Crystal, Symmetry, Method, Result
Pd16Bi2La3Ca3, P3m1, ML-DFT-r2SCAN, electronic DOS g(E_F) 0.46 per eV per atom
KSmP4O12, C2/c, ML-r2SCAN shifted to the HSE06 gap, birefringence Δn at long wavelengths 0.022